| Crystal | Theory | Interface energy [J/m2] |
|---|---|---|
| TiAl on GaP(001) | ML-DFT-r2SCAN | 0.09 |
| YRh2–boron phosphide (001) interface | ML-DFT-r2SCAN | 0.67 |
| Pt5Ga3–aluminum arsenide (001) interface | ML-DFT-r2SCAN | 0.27 |
| yttrium–InGaP2(110) interface | ML-DFT-r2SCAN | -3.69 |
| La2Sn5–AlGaN2(0001) interface | ML-DFT-r2SCAN | 0.95 |
| ZrOs2–InAlP2(110) interface | ML-DFT-r2SCAN | 0.43 |
| TiCu–silicon(100) interface, with Au segregated at the interface | ML-DFT-r2SCAN | -0.21 |
| platinum silicide–aluminum phosphide (110) interface | ML-DFT-r2SCAN | 0.80 |
| VPd3 on Ge(001) | ML-DFT-r2SCAN | -0.10 |
| RhGa–SiGe(100) interface | ML-DFT-r2SCAN | 0.58 |
| divanadium carbide–aluminum nitride (000-1) interface | ML-DFT-r2SCAN | 2.97 |
| Zr5Si3–indium arsenide (100) interface | ML-DFT-r2SCAN | -0.10 |